Ag6Ge5Na2Se19Sr10 (R-3m) by ML-DFT (r2SCAN) => optical dielectric constant 7.19
Mn3VBi2F20 (P21/c) by ML-hybrid DFT (HSE06) => optical dielectric constant 2.78